Approximate values from a learned model for real and hypothetical materials:

## CaSnP$_{2}$ (#166)
ML-r²SCAN+rVV10 shifted to the HSE06 gap results
photon energy at which the direct absorption coefficient reaches 10 μm⁻¹: 2.1 eV

## KScGe$_{2}$Cl$_{8}$ (#2)
ML-r²SCAN+rVV10 shifted to the HSE06 gap results
photon energy at which the direct absorption coefficient reaches 10 μm⁻¹: 4.3 eV

## Na$_{2}$LiTiF$_{6}$ (#14)
ML-r²SCAN+U shifted to the HSE06 gap results
photon energy at which the direct absorption coefficient reaches 10 μm⁻¹: 8.0 eV

## C26H36TcCl2O14 (P-1)
ML-r²SCAN+rVV10 shifted to the HSE06 gap results
photon energy at which the direct absorption coefficient reaches 10 μm⁻¹: 4.5 eV

## RbNaTlCl5 (C2/c)
ML-r²SCAN shifted to the HSE06 gap results
photon energy at which the direct absorption coefficient reaches 10 μm⁻¹: 4.0 eV

## Cs$_{3}$Rb$_{6}$Al$_{2}$InAs$_{6}$ (#72)
ML-r²SCAN+rVV10 shifted to the HSE06 gap results
photon energy at which the direct absorption coefficient reaches 10 μm⁻¹: 2.2 eV

## Cs$_{3}$NpF$_{8}$ (#13)
ML-r²SCAN shifted to the HSE06 gap results
photon energy at which the direct absorption coefficient reaches 10 μm⁻¹: 6.5 eV

## Cs$_{2}$KPrAlH$_{9}$ (#14)
ML-r²SCAN shifted to the HSE06 gap results
photon energy at which the direct absorption coefficient reaches 10 μm⁻¹: 4.4 eV

## SrGa3Cr9O19 (Cm)
ML-r²SCAN+U shifted to the HSE06 gap results
photon energy at which the direct absorption coefficient reaches 10 μm⁻¹: 4.7 eV

## Ti$_{3}$GeBi$_{3}$BO$_{14}$ (#46)
ML-r²SCAN shifted to the HSE06 gap results
photon energy at which the direct absorption coefficient reaches 10 μm⁻¹: 4.7 eV

## Mg$_{4}$V$_{6}$SeN$_{12}$ (#217)
ML-r²SCAN shifted to the HSE06 gap results
photon energy at which the direct absorption coefficient reaches 10 μm⁻¹: 2.8 eV

## Li$_{5}$ScMo$_{4}$O$_{16}$ (#88)
ML-r²SCAN shifted to the HSE06 gap results
photon energy at which the direct absorption coefficient reaches 10 μm⁻¹: 5.4 eV

## Sr2Y3N3H4 (Pm)
ML-r²SCAN shifted to the HSE06 gap results
photon energy at which the direct absorption coefficient reaches 10 μm⁻¹: 3.1 eV

## MgV$_{2}$O$_{2}$F$_{8}$ (#2)
ML-r²SCAN+rVV10 shifted to the HSE06 gap results
photon energy at which the direct absorption coefficient reaches 10 μm⁻¹: 5.8 eV

## NaK$_{2}$BP$_{2}$O$_{8}$ (#2)
ML-r²SCAN shifted to the HSE06 gap results
photon energy at which the direct absorption coefficient reaches 10 μm⁻¹: 9.1 eV

## B$_{2}$H$_{8}$Br$_{2}$N$_{2}$Zn (#46)
ML-r²SCAN+rVV10 shifted to the HSE06 gap results
photon energy at which the direct absorption coefficient reaches 10 μm⁻¹: 6.4 eV